Estimated by a model fitted to DFT

ML-r2SCAN+rVV10 predicts that cobalt disilicide (110) (Fm$\bar{3}$m) grown on ruthenium dioxide (110) (P4$_2$/mnm) has an ideal work of separation of 2.87 J/m^2.
ML-r2SCAN+rVV10 predicts that ruthenium diboride (100) (Pmmn) grown on In$_6$WO$_{12}$(0001) (R$\bar{3}$) (remark: this method failed a lab check: work of separation) has an ideal work of separation of 1.8 J/m^2.
ML-r2SCAN+rVV10 predicts that molybdenum disilicide (110) (I4/mmm) grown on beryllium oxide (10$\bar{1}$0) (P6$_3$mc) (remark: this method failed a lab check: work of separation) has an ideal work of separation of 1.35 J/m^2.
ML-r2SCAN+rVV10 gives dicobalt silicide (101) (Pnma) grown on thallium iodide (111) (Cmcm) (remark: this method failed a lab check: work of separation) an ideal work of separation of 1.16 J/m^2.
ML-r2SCAN+rVV10 predicts that BaAgSb(10$\bar{1}$0) (P6$_3$/mmc) grown on silver metagermanate (010) (P2$_1$2$_1$2$_1$) has an ideal work of separation of 2 J/m^2.
ML-r2SCAN+rVV10 gives P4/mmm MnPt(110) on Fm-3m CoSi2(111) an ideal work of separation of 3.42 J/m^2.
ML-r2SCAN+rVV10 predicts that Pnma Sb2S3(100) on I4/mmm BaO2(001) has an ideal work of separation of 0.3 J/m^2.
ML-r2SCAN+rVV10 predicts that niobium monoboride (010) (Cmcm) grown on tin dioxide (110) (P4$_2$/mnm) (remark: this method failed a lab check: work of separation) has an ideal work of separation of 3.46 J/m^2.
ML-r2SCAN+rVV10 predicts that bismuth(01$\bar{1}$2) (R$\bar{3}$m) grown on niobium monoxide (100) (Pm$\bar{3}$m) has an ideal work of separation of 2.26 J/m^2.
ML-r2SCAN+rVV10 gives trinickel phosphide (110) (I$\bar{4}$) grown on bismuth selenide (0001) (R$\bar{3}$m) (remark: this method failed a lab check: work of separation) an ideal work of separation of 0.86 J/m^2.
ML-r2SCAN+rVV10 gives indium tantalate (010) (P2/c) grown on zirconia(110) (Pca2$_1$) an ideal work of separation of 1.88 J/m^2.
ML-r2SCAN+rVV10 predicts that Y$_4$C$_5$(110) (Pbam) grown on SrCaSn(100) (Pnma) (remark: this method failed a lab check: work of separation) has an ideal work of separation of 1.15 J/m^2.
ML-r2SCAN+rVV10 predicts that tantalum digermanide (0001) (P6$_2$22) grown on tungsten carbide (11$\bar{2}$0) (P$\bar{6}$m2) has an ideal work of separation of 3.96 J/m^2.
ML-r2SCAN+rVV10 gives molybdenum digermanide (001) (Pnma) grown on PtSn$_2$(110) (Fm$\bar{3}$m) an ideal work of separation of 2.1 J/m^2.
ML-r2SCAN+rVV10 predicts that beryllium(0001) on quartz-structured silica(0001) (remark: this method failed a lab check: a work of adhesion's change between two substrates) has an ideal work of separation of 0.15 J/m^2.
ML-r2SCAN+rVV10 gives zirconium disilicide (001) (Cmcm) grown on titanium nitride (100) (Fm$\bar{3}$m) an ideal work of separation of 1.7 J/m^2.
ML-r2SCAN+rVV10 predicts that Pm-3m FeRh(100) on Pnnm CaCl2(110) (remark: this method failed a lab check: work of separation) has an ideal work of separation of 0.68 J/m^2.
ML-r2SCAN+rVV10 predicts that cobalt aluminide (110) on zinc gallate (001) (remark: this method failed a lab check: a work of adhesion's change between two substrates) has an ideal work of separation of 1.35 J/m^2.
ML-r2SCAN+rVV10 gives scandium monosilicide (010) (Cmcm) grown on molybdenum ditelluride (0001) (P6$_3$/mmc) (remark: this method failed a lab check: work of separation) an ideal work of separation of 0.87 J/m^2.
ML-r2SCAN+rVV10 predicts that HfPdSn(100) (F$\bar{4}$3m) grown on NaRhO$_2$(10$\bar{1}$4) (R$\bar{3}$m) has an ideal work of separation of 1.86 J/m^2.
ML-r2SCAN+rVV10 predicts that niobium disilicide (10$\bar{1}$0) (P6$_2$22) grown on YCo$_5$(10$\bar{1}$0) (P6/mmm) has an ideal work of separation of 4.79 J/m^2.
ML-r2SCAN+rVV10 predicts that F-43m InAs(111)A on R-3m Cs2O(0001) has an ideal work of separation of 0.32 J/m^2.
ML-r2SCAN+rVV10 predicts that cobalt monosilicide (110) (P2$_1$3) grown on sodium(110) (Im$\bar{3}$m) has an ideal work of separation of 1.52 J/m^2.
ML-r2SCAN+rVV10 predicts that nickel monoaluminide (111) (Pm$\bar{3}$m) grown on InSiTe$_3$(0001) (P$\bar{3}$1m) (remark: this method failed a lab check: work of separation) has an ideal work of separation of 1.57 J/m^2.
ML-r2SCAN+rVV10 predicts that Ni$_2$In$_3$(0001) (P$\bar{3}$m1) grown on tin monosulfide (100) (Pnma) (remark: this method failed a lab check: work of separation) has an ideal work of separation of 0.73 J/m^2.
ML-r2SCAN+rVV10 predicts that tantalum triselenide (001) (P2$_1$/m) grown on zirconium ditelluride (0001) (P$\bar{3}$m1) has an ideal work of separation of 0.28 J/m^2.
ML-r2SCAN+rVV10 predicts that magnesium hydride (110) (P4$_2$/mnm) grown on potassium hexachloropalladate(IV) (100) (Fm$\bar{3}$m) has an ideal work of separation of 0.2 J/m^2.
ML-r2SCAN+rVV10 gives germanium telluride (111) (Fm$\bar{3}$m) grown on yttrium oxyfluoride (0001) (R$\bar{3}$m) an ideal work of separation of 0.24 J/m^2.
ML-r2SCAN+rVV10 gives sodium chloride (100) (Fm$\bar{3}$m) grown on copper(I) chloride (100) (F$\bar{4}$3m) an ideal work of separation of 0.42 J/m^2.
ML-r2SCAN+rVV10 predicts that P63/mmc Co(0001) on P-3m1 CaMg2As2(10-11) (remark: this method failed a lab check: work of separation) has an ideal work of separation of 1.25 J/m^2.
ML-r2SCAN+rVV10 gives Nb$_4$N$_5$(100) (I4/m) grown on molybdenum ditelluride (001) (P2$_1$/m) an ideal work of separation of 0.9 J/m^2.
ML-r2SCAN+rVV10 predicts that cesium(100) (Im$\bar{3}$m) grown on silver(100) (Fm$\bar{3}$m) has an ideal work of separation of 0.81 J/m^2.